# Neural-network predictions for possibly hypothetical materials (not first-principles results)

Gd6Sn2CO in P-3m1 by ML-r2SCAN → phonon-limited resistivity at 300 K 81 μΩ cm
Ni2SnTePd in #194 by ML-r2SCAN → phonon-limited resistivity at 300 K 16.5 μΩ cm
Ti4RuGe in #11 by ML-r2SCAN → phonon-limited resistivity at 300 K 111 μΩ cm
LiRh2Zn in #123 by ML-r2SCAN → phonon-limited resistivity at 300 K 8.8 μΩ cm
YLaIn in #189 by ML-PBEsol → phonon-limited resistivity at 300 K 139 μΩ cm
Nd3Zr3Cu8Ge4 in P321 by ML-r2SCAN → phonon-limited resistivity at 300 K 109 μΩ cm
Ni2CoSi in #123 by ML-PBEsol + SOC → phonon-limited resistivity at 300 K 29.1 μΩ cm
Ti6Al3In2CO5 in #166 by ML-r2SCAN → phonon-limited resistivity at 300 K 67 μΩ cm
CrTa4C4 in #87 by ML-PBEsol → phonon-limited resistivity at 300 K 38.9 μΩ cm
Hf4InC2 in #63 by ML-r2SCAN → phonon-limited resistivity at 300 K 32.3 μΩ cm
Y2BeBSb in #174 by ML-r2SCAN → phonon-limited resistivity at 300 K 40.2 μΩ cm
Sr2CaNi4Pd2 in #139 by ML-r2SCAN → phonon-limited resistivity at 300 K 21.6 μΩ cm
Ba6CaAl4Rh3O in P3m1 by ML-r2SCAN → phonon-limited resistivity at 300 K 77 μΩ cm
Sr2CdCo3 in #8 by ML-r2SCAN → phonon-limited resistivity at 300 K 44.4 μΩ cm
TlAgCdTe3 in #174 by ML-PBEsol + SOC → phonon-limited resistivity at 300 K 84 μΩ cm
IrAg2Ge2 in #139 by ML-r2SCAN → phonon-limited resistivity at 300 K 16.7 μΩ cm
MgIr3B2 in #181 by ML-r2SCAN → phonon-limited resistivity at 300 K 37.7 μΩ cm
ZrTiN in #59 by ML-r2SCAN → phonon-limited resistivity at 300 K 42.7 μΩ cm
LaCo2Ga3 in #191 by ML-r2SCAN → phonon-limited resistivity at 300 K 64 μΩ cm
Hf5P3B in C2/m by ML-r2SCAN → phonon-limited resistivity at 300 K 48 μΩ cm
Co6ZnGa5 in #65 by ML-r2SCAN → phonon-limited resistivity at 300 K 6.6 μΩ cm
TbPdGa in #62 by ML-r2SCAN → phonon-limited resistivity at 300 K 47 μΩ cm
HfZr4Ru5 in P4/mmm by ML-PBEsol → phonon-limited resistivity at 300 K 6.2 μΩ cm
K3Si3AgGe3Pd6 in #31 by ML-r2SCAN → phonon-limited resistivity at 300 K 40.1 μΩ cm
ordered CoGe0.75Si0.25 in #11 by ML-r2SCAN → phonon-limited resistivity at 300 K 17.5 μΩ cm
PrZn13In2Rh8Au3 in P63mc by ML-r2SCAN → phonon-limited resistivity at 300 K 32.1 μΩ cm
ScMgB in R-3m by ML-PBEsol + SOC → phonon-limited resistivity at 300 K 18.6 μΩ cm
LaMg2Cu9 in #194 by ML-r2SCAN → phonon-limited resistivity at 300 K 24.4 μΩ cm
LaTaGe in #109 by ML-PBEsol + SOC → phonon-limited resistivity at 300 K 105 μΩ cm
Ra2Sc20Ge6Bi6P in #1 by ML-PBEsol → phonon-limited resistivity at 300 K 175 μΩ cm
BaNbPb6O6 in #139 by ML-PBEsol → phonon-limited resistivity at 300 K 52 μΩ cm
Sr2AlGe3 in #156 by ML-r2SCAN → phonon-limited resistivity at 300 K 70 μΩ cm